Estimates, from a fitted model

# ML-estimated thermal conductivity λ [W/(m K)]
Al2Ga 136
SnMnS2 1.20
Gd2SiSO4 2.17
Rb4Ru2Br10O 0.498
AgGa5O8 5.6
Ag3STi7 3.32
Mg3BaTe4 1.51
Ba4Si3S9Br2 0.83
YbRuSi 9.2
Mg2MnB4O9 7.0
P2S3 2.91
Dy0.2Zr0.8O1.926 1.87
LiY0.97Al0.03Cl4 1.35
LuGa10Re2 (#139) 9.5
Cs7Ba6F19 1.40
CdPbO3 4.48
Mg3NaAlTe5O20 5.9
FeSbRh 18.5
Cs4Sm3Ru3Se2S9 0.87
Nd2.964Si0.036Fe5O12 4.58
Er2FeS4 (Pca21) 1.68
PdGa2Se4 (#12) 2.73
CsAlS2 1.49
Rb4EuCl6 0.87